Approximate values from a learned model for materials that may not exist:

- VIr/Ga2AsP(001) metal-semiconductor junction: ML-r2SCAN with HSE06 band edges (remark: this method failed a lab check) n-SBH 0.97 eV